Values estimated by a neural network for real and hypothetical materials (not first-principles results).

Within ML-r2SCAN+rVV10, Fm-3m Au(110) on I4/mmm Rb2HgO2(101), fit 3 is found to have an interface dipole potential step ΔV of 2.92 eV.
Within ML-DFT (r2SCAN), BiB3S6 (space group C2) is found to have a highest longitudinal piezoelectric charge constant d of 27.5 pC/N.
Bi2 La3 Sb1 (space group P$\bar{3}$m1) was studied in ML-r2SCAN+rVV10, where its imaginary part of the interband dielectric function at 1.25 eV equals 12.6.
Within ML-DFT (r2SCAN), Al2 Bi1 Y1 (space group P4/mmm) is found to have an imaginary part of the interband dielectric function at 5 eV of 7.11.
Within ML-DFT (r2SCAN), Cu1 Mg1 O4 Pt1 (space group Imma) (at 300 K) is found to have a median τ$_{ph}$ (heat carriers) of 49 ps.
Within ML-r2SCAN+U, CoSi(FeO3)2 (space group Cmcm) is found to have a lateral contraction ratio ν of 0.313.
Ba1 S4 Sb2 (space group P3m1) was studied in ML-r2SCAN+rVV10 shifted to the HSE06 gap, where its predicted onset energy in excess of the band gap E$_{g}$ equals 0.239 eV.
Within ML-r2SCAN+rVV10, In1 S1 Sb1 (space group Pm) is found to have a highest LO phonon frequency at Γ of 309 cm⁻¹.
Within ML-r2SCAN+U, Ge2 O6 V1 (space group Cmmm) is found to have a C$_{12}$ of 47 GPa.
F6 Ni2 Rb1 (space group Fd$\bar{3}$m) was studied in ML-r2SCAN+U, where its C$_{11}$ equals 121 GPa.
Ca1 Co5 (space group P6/mmm) was studied in ML-DFT (r2SCAN), where its visible light transmittance of a 10 nm film equals 24.0 %.
indium (101) [I4/mmm] on molybdenum diselenide (0001) [P6$_{3}$/mmc] was studied in ML-r2SCAN+rVV10, where its shortest nearest-neighbour distance across the interface equals 3.24 Å.